Neither calculated nor measured, every value below is a machine-learned model's estimate of what the named method would find. Some random noise has been added.

ML-predicted HSE06 defect-pair binding energy (all species neutral, positive for attraction) for one Hf atom in an interstitial position and a single H atom replacing Si in adjacent positions in the SiGe, ordered as zinc blende (the real alloy is random) lattice: 2.9 eV.
In ML-predicted HSE06, the pairwise binding energy associated with one C atom in place of a host Si atom next to one Zn atom in an interstitial position in SiGe, ordered as zinc blende (the real alloy is random) (remark: all defects neutral) is about 0.9 eV.
Based on ML-predicted HSE06, the interstitial trapping energy for one Mo atom in an interstitial position attached to the PV cluster in Si (Fd-3m) (remark: all defects neutral) is estimated at about 3.5 eV.
The predicted relaxed separation work (lower of the values for leaving the impurity on the film or on the substrate) for a film of Bi(0001) on NiSi(210) (MnP structure) with an amount of F equivalent to 1.12 ML at the interface (remark: this method has passed no lab check, and failed one on pairs that react), using ML-predicted r2SCAN+rVV10, is 0.5 J/m2.
Note that the ML-predicted HSE06 pairwise binding energy for a pair of adjacent defects in monolayer WS2 comprising Bi substituting for S and one F atom in place of a host S atom (remark: all defects neutral) is about 0.86 eV.
If ML-predicted r2SCAN is used for an interface holding 12.6 atoms/nm² of Mn between Ta(110) and MgO(110) (rock salt structure) (remark: not checked against measurements), the resulting separation energy per unit area (after relaxation, impurity kept on the side that minimizes the energy) is 2.5 J/m².
Modelling the nearest-neighbour configuration of an extra Fe atom between lattice sites and the C_Zn substitutional defect in ZnSe (F-43m) with ML-predicted HSE06, one finds that the pairing energy (isolated neutral defects minus neutral pair, positive if bound) is about 3.96 eV.
Checked the ML-predicted HSE06 binding energy (drop in energy from two distant neutral defects to one neutral pair) for the vanadium adatom next to W substituting for Mo in monolayer MoS2 and got 1.5 eV.
System: the LaCu2/Ge(110) heterointerface hosting a single N atom replacing Ge (remark: an idealized interface); functional: ML-predicted r2SCAN; interfacial segregation energy (energy at the preferred interface site, taking the semiconductor interior as zero): -2.0 eV.
Q: What is the ML-predicted r2SCAN interfacial work of separation (both surfaces relaxed, impurity retained by the one that binds it more strongly) for a film of Pt(001) on SrMoO4(112) (scheelite structure) with 3/4 ML of N at the interface (remark: not checked against measurements)? A: about 0.1 J/m2.
The value we adopt for the ML-predicted r2SCAN+rVV10 relaxed work of separation of Ce(111)/C54-type TiSi2(111) with Zr impurities at 1.2e15 cm⁻² between film and substrate (remark: this method has passed no lab check, and failed one on pairs that react) is about 2.6 J/m2.
We consider a monovacancy with two B substituted in its first shell in germanium with a single Ta interstitial attached, for which the ML-predicted HSE06 interstitial binding energy (relative to the existing neutral cluster and a distant neutral interstitial, positive if bound) is about 5.04 eV.
Going by ML-predicted HSE06, the defect-defect binding energy for Co on the Ga sublattice as a nearest neighbour of the Cl_P substitutional defect in GaP (remark: all defects neutral) should be 0.6 eV.
Note on a single N interstitial and Sr substituting for Si in adjacent positions in the SiC (P63mc) lattice (remark: all defects neutral): defect-pair binding energy with ML-predicted HSE06 is 1.58 eV.
The ML-predicted r2SCAN prediction for the segregation energy per dopant atom of a single Fe interstitial at the interface of Ge(001) with an overlayer of AuZn (remark: an idealized interface) is -2.1 eV.
The ML-predicted r2SCAN best-site segregation energy (interface minus semiconductor interior) for the Yb3Ge5/Si(111) heterointerface hosting a substitutional Mg atom (remark: an idealized interface) is about -1.9 eV.
